Approximate values: calculated results with some random noise added.

Method: approximate r2SCAN (VASP, unrelaxed, k points: 4); property: impurity segregation energy from the bulk; structure: Ga-doped a-Ti₀.₅₀(Si,Ge)0.50/Si₀.₅Ge₀.₅ contact sample 14 (dopant on Si site 1, plane 4, coordination: 2 Ge + 2 Si); value: -0.3 eV.
Using approximate HSE06, we find that the metastable (+1/0) donor level below the conduction band for the Si–N complex (Si_Hf–Nᵢ) in m-hafnium oxide is about 3.0 eV.
The segregation energy from bulk AlAs obtained with approximate HSE06 for Al- or Ga-site Sn at the AlAs-on-GaAs(001) interface (1.56×10¹⁴ per cm²) is about 0.00 eV.
With approximate HSE06 + SOC, the VBO (In₀.₈₁₂₅Al₀.₁₈₇₅P relative to In₀.₅Ga₀.₅As) for the InₓAl₁₋ₓP (x = 0.8125)/InₓGa₁₋ₓAs (x = 0.5) heterojunction on InP(001) is about -0.68 eV.
The short answer is that the approximate r²SCAN minimum segregation energy for a solid solution of oxygen in ruthenium at a temperature of 400 K is -1.51 eV.
Approximate r²SCAN predicts the segregation energy from bulk Si₀.₂₅Ge₀.₇₅ for interstitial Na at the Ge/Si₀.₂₅Ge₀.₇₅(001) interface (0.79×10¹⁴ per cm²) (remark: the alloy is an ordered stand-in) to be about -0.01 eV.
Entry for CuSe₂/4H-SiC(0001̄) (remark: this method failed its lab check): approximate r2SCAN with HSE06 band edges barrier height Φ_Bn = about 1.70 eV.
For the N–H complex (N_O–Hᵢ) in anatase titanium dioxide (I4₁/amd, #141), we find the approximate HSE06 metastable (+5/+4) transition level above the valence band to be about 2.0 eV.
